These calculated values have been blurred a little, so none is exact.

In the approximate HSE06 description of the carbon-gallium pair (CAl–GaAl) in sapphire (Al<sub>2</sub>O<sub>3</sub>), the transition level ε(2+/3+) measured from the VBM is about 0.09 eV.
Our approximate HSE06 estimate of the energy barrier for migration within the (0 0 1) plane for interstitial platinum diffusion in ZnO (neutral charge state) is about 1.14 eV.
The approximate r²SCAN prediction for the metastable transition level ε(0/1+) measured from the VBM of the fluorine-sulfur pair (FO–SO) in alpha-quartz SiO<sub>2</sub> (P3<sub>2</sub>21) (remark: F_O–S_O(+1) has rearranged away from the named sites) is about 4.5 eV.
The approximate r²SCAN prediction for the E<sub>bind</sub> ((Ti<sub>Al</sub>-Y<sub>Al</sub>)<sup>•</sup> from Ti<sub>Al</sub><sup>•</sup> + Y<sub>Al</sub><sup>×</sup>, positive means attraction) of the titanium-yttrium pair (TiAl–YAl) in AlN is about 0.1 eV.
The approximate PBE0 data give the E<sub>bind</sub> ((F<sub>O</sub>-N<sub>O</sub>)<sup>••</sup> from F<sub>O</sub><sup>•</sup> + N<sub>O</sub><sup>•</sup>, positive means attraction) for F on O's site next to N on O's site in bixbyite In2O3 (Ia-3) as about -0.24 eV.
For Ir<sub>2</sub>Si in contact with Si(100), with segregated Sr (remark: this method failed its lab check), the p-type barrier height expected from approximate r²SCAN with HSE06 band edges is 1.06 eV.
The predicted segregation energy normalized by the number of defects for a Σ13(510) grain boundary in Mo with O in hole 1, using approximate r²SCAN, is -2.3 eV.
With the approximate HSE06 functional, the E<sub>bind</sub> (n-type limit, E<sub>F</sub> = E<sub>c</sub>, positive means attraction) for the aluminum-lanthanum pair (AlZr–LaZr) in monoclinic ZrO<sub>2</sub> (P2<sub>1</sub>/c) works out to 0.54 eV.
Approximate r²SCAN+rVV10 with HSE06 band edges | the 2D heterostructure WSeS/HfSe<sub>2</sub> (remark: this method failed a lab check: barrier for holes) | barrier height for holes going from the bottom layer to the top layer | about 0.29 eV
